Predictions of a model fitted to DFT for known or invented materials (not simulated directly)

With ML-r²SCAN+rVV10, we obtain for a film of Pb₂ZrTiO₆ (110) (I4mm) [perovskite (100)] on Ga₂O₃ (100) (C2/m) a shortest distance across the interface of 1.97 Å.
Calculations on a film of YB₄ (110) (P4/mbm) on BiOCl (001) (P4/nmm) with ML-r²SCAN+rVV10 yield a shortest distance across the interface of 2.09 Å.
With ML-r²SCAN+rVV10, we obtain for a film of Ta₅Ge₃ (110) (I4/mcm) on Ru₂Si (010) (Pnma) a shortest distance across the interface of 2.42 Å.
With ML-r²SCAN+rVV10, we obtain for R-3m RbSmS2(10-11) on F-43m BeS(100) a shortest distance across the interface of 1.99 Å.
Calculations on a film of RuAs₂ (010) (Pnnm) on SiO₂ (10-10) (P3₂21) with ML-r²SCAN+rVV10 yield a shortest distance across the interface of 1.85 Å.
With ML-r²SCAN+rVV10, we obtain for a film of As₂Te₃ (001) (C2/m) on ScAl₃N₄ (010) (Cm) [wurtzite (11-20)] a shortest distance across the interface of 1.93 Å.
With ML-r²SCAN+rVV10, we obtain for a film of LaSb (100) (Fm-3m) on Ca (100) (Fm-3m) a shortest distance across the interface of 3.14 Å.
With ML-r²SCAN+rVV10, we obtain for Imma MgB7(010) on Fd-3m Si(110), fit 2 a shortest distance across the interface of 2.02 Å.
With ML-r²SCAN+rVV10, we obtain for a film of Cu₂CdSnTe₄ (001) (I-42m) on NaRhO₂ (10-14) (R-3m) a shortest distance across the interface of 1.99 Å.
With ML-r²SCAN+rVV10, we obtain for a film of AgInS₂ (103) (I-42d) on Na₃Bi (0001) (P6₃/mmc) a shortest distance across the interface of 2.62 Å.
Calculations on a film of BeO (10-10) (P6₃mc) on Ca₂GeO₄ (101) (Pnma) with ML-r²SCAN+rVV10 yield a shortest distance across the interface of 1.61 Å.
With ML-r²SCAN+rVV10, we obtain for a film of AlInP₂ (100) (P-4m2) [zincblende (110)] on Ag₃PO₄ (100) (P-43n) a shortest distance across the interface of 1.76 Å.
Calculations on a film of Ti₂O (0001) (P-3m1) on W (110) (Im-3m) with ML-r²SCAN+rVV10 yield a shortest distance across the interface of 2.59 Å.
Calculations on a film of VN (100) (Fm-3m) on Y₂Ge₂O₇ (001) (P4₃2₁2) with ML-r²SCAN+rVV10 yield a shortest distance across the interface of 1.97 Å.
With ML-r²SCAN+rVV10, we obtain for a film of W (110) (Im-3m) on CdP₂ (100) (Pna2₁) a shortest distance across the interface of 2.43 Å.
With ML-r²SCAN+rVV10, we obtain for a film of Pt (111) (Fm-3m) on BaAl₂O₄ (0001) (P6₃22) a shortest distance across the interface of 2.16 Å.
Calculations on P6/mmm VB2(10-11) on F-43m InAs(110) with ML-r²SCAN+rVV10 yield a shortest distance across the interface of 2.10 Å.
Calculations on a film of Ca₂GeO₄ (101) (Pnma) on LaSeF (10-12) (P6₃/mmc), lattice match 2 with ML-r²SCAN+rVV10 yield a shortest distance across the interface of 2.28 Å.
With ML-r²SCAN+rVV10, we obtain for a film of Li (110) (Im-3m) on B₄C (010) (Cm) a shortest distance across the interface of 2.03 Å.
Calculations on a film of KMgF₃ (100) (Pm-3m) on B₆O (10-11) (R-3m) with ML-r²SCAN+rVV10 yield a shortest distance across the interface of 1.53 Å.
Calculations on a film of SrNb₄O₆ (001) (P4/mmm) on CrSi₂ (10-10) (P6₂22) with ML-r²SCAN+rVV10 yield a shortest distance across the interface of 1.87 Å.
Calculations on a film of Rh (100) (Fm-3m) on CsAgO (110) (I4/m) with ML-r²SCAN+rVV10 yield a shortest distance across the interface of 2.24 Å.
Calculations on a film of MgGeN₂ (100) (Pna2₁) on PrOI (001) (P4/nmm) with ML-r²SCAN+rVV10 yield a shortest distance across the interface of 3.19 Å.
With ML-r²SCAN+rVV10, we obtain for I4/mcm Cr5B3(001) on P21/c Bi2O3(010) a shortest distance across the interface of 1.81 Å.
With ML-r²SCAN+rVV10, we obtain for a film of MoP (10-11) (P-6m2) on Ru (0001) (P6₃/mmc) a shortest distance across the interface of 2.38 Å.
Calculations on a film of Sn (101) (I4₁/amd) on MgF₂ (100) (P4₂/mnm), lattice match 2 with ML-r²SCAN+rVV10 yield a shortest distance across the interface of 2.91 Å.
Calculations on a film of Ca₄Bi₂O (001) (I4/mmm) on BaPdS₂ (110) (Cmcm) with ML-r²SCAN+rVV10 yield a shortest distance across the interface of 2.74 Å.
Calculations on a film of NbRu (101) (P4/mmm) on K₂HgO₂ (001) (I4/mmm) with ML-r²SCAN+rVV10 yield a shortest distance across the interface of 1.96 Å.
Calculations on a film of Sr₃SiO (100) (Pnma) on InOF (100) (Fddd) with ML-r²SCAN+rVV10 yield a shortest distance across the interface of 2.28 Å.
With ML-r²SCAN+rVV10, we obtain for Pbcn W2C(111) on Pm-3m NiAl(110) a shortest distance across the interface of 2.03 Å.
Calculations on a film of SiC₂N₄ (100) (Pn-3m) on Bi₂TeO₆ (010) (Cmce) with ML-r²SCAN+rVV10 yield a shortest distance across the interface of 1.67 Å.
With ML-r²SCAN+rVV10, we obtain for Fm-3m ErSb(100) on Pca21 ZrO2(100) a shortest distance across the interface of 2.18 Å.